| formula | symmetry | system | functional | remark | result |
|---|---|---|---|---|---|
| Ac2BeCd3MgS10Ti | P2_1 | Ti self-interstitial | ML-hybrid DFT (HSE06) | further charges may be stable | transition level above valence band (+1/0) 2.23 eV |
| ZrBi4 | P42/nmc | - | ML-r²SCAN+rVV10 | - | bulk modulus 44.7 GPa |
| Al12InGa2Sb15 | Pmm2 | Sn on Sb's site | ML-hybrid DFT (HSE06) | further charges may be stable | transition level above valence band (0/-1) 0.09 eV |
| a-ZrO2 with a Mg3Mn overlayer | - | - | ML-DFT (r2SCAN) | a learned potential made the glass | unrelaxed work of separation 1.93 J/m² |